Approximate values from a learned model for materials that may not exist (not simulated directly):

ML-r2SCAN+rVV10 gives bilayer TaSe3 (remark: this method failed a lab check) a work of separation W_sep of 0.38 J/m2. ML-r2SCAN+rVV10 gives Nb2PdSe6 in bilayer form (remark: this method failed a lab check) a work of separation W_sep of 0.35 J/m2.